Estimated by a model fitted to DFT

{"compound": "rhombohedral perovskite LaAlO₃", "system": "Ta–vacancy defect pair (TaAl–VAl)", "method": "ML-estimated DFT-HSE06", "binding energy (positive if they attract) (between neutral defects) [eV]": 7.89}
{"compound": "Te1 Zn1", "system": "Al–Fe defect pair (AlZn–FeZn)", "method": "estimated DFT-HSE06", "binding energy (positive if they attract) (Al_Zn(+1) + Fe_Zn(0) → Al_Zn–Fe_Zn(+1)) [eV]": 0.12}
{"compound": "beta-Si3N4", "space_group": "P63/m", "system": "As on N's site next to Te on N's site", "method": "ML-DFT-HSE06", "binding energy (positive if they attract) (As_N(+1) + Te_N(+1) → As_N–Te_N(+2)) [eV]": 0.06}
{"compound": "As1 Ga1", "system": "F–F defect pair (F(As)–Fᵢ)", "method": "ML-DFT-HSE06", "binding energy (positive if they attract) (F_As(+2) + F_i(-1) → F_As–F_i(+1)) [eV]": 2.09}
{"compound": "monoclinic Ga₂O₃", "system": "Se–Se defect pair (SeO–SeO)", "method": "ML-DFT-HSE06", "binding energy (positive if they attract) (Se_O(0) + Se_O(+2) → Se_O–Se_O(+2)) [eV]": 0.91}
{"compound": "bixbyite In₂O₃", "space_group": "Ia-3", "system": "Br–W defect pair (BrO–WIn)", "method": "ML-estimated DFT-HSE06", "binding energy (positive if they attract) (between neutral defects) [eV]": -0.6}
{"compound": "diamond cubic Si", "space_group": "Fd-3m", "system": "interstitial C next to interstitial Li", "method": "ML-predicted DFT-HSE06", "binding energy (positive if they attract) (C_i(-1) + Li_i(+1) + e⁻ → C_i–Li_i(-1)) [eV]": 1.3}
{"compound": "O1 Zn1", "system": "P–H defect pair (P(Zn)–Hᵢ)", "method": "estimated DFT-HSE06", "binding energy (positive if they attract) (P_Zn(+1) + H_i(+1) + 2 e⁻ → P_Zn–H_i(0)) [eV]": 0.23}